Rough figures, taken from calculations and perturbed at random.

The Em (3D) for diffusion of the Fe_In-V_In complex in bixbyite In₂O₃ (#206, q = -3, unpaired electrons: 5), according to approximate HSE06 hybrid DFT, is 2.2 eV.
What does approximate r2SCAN meta-GGA give for the 2D migration barrier in the (0 0 1) plane of C diffusing interstitially in bulk 2H-MoS₂ (#194, q = 0)? 2.72 eV.
For the Em (3D) of S diffusing interstitially in anatase TiO₂ (#141, q = +2), approximate HSE06 hybrid DFT yields about 1.2 eV.
This section concerns Cl diffusing interstitially in ordered zinc-blende In₀.₅Ga₀.₅As (#115, q = +1), whose 2D migration barrier in the (0 0 1) plane in approximate r2SCAN meta-GGA is about 1.51 eV.
In the approximate r2SCAN meta-GGA description of N diffusing interstitially in tetragonal SrTiO₃ (#140, q = -1), the Em (3D) is about 1.01 eV.
The Em (3D) for N diffusing interstitially in bixbyite Sc₂O₃ (#206, q = -3) (remark: In r2SCAN a form with the displaced host atom further from the guest, or the host further rearranged, lies up to 0.3 eV below the lowest compact form), according to approximate HSE06 hybrid DFT, is about 2.1 eV.
The approximate r2SCAN meta-GGA value of the barrier to migration in the [0 1 0] direction for Br migration by the interstitial mechanism in Al2O3 (C2/m, θ-phase, charge +1) is about 0.1 eV.
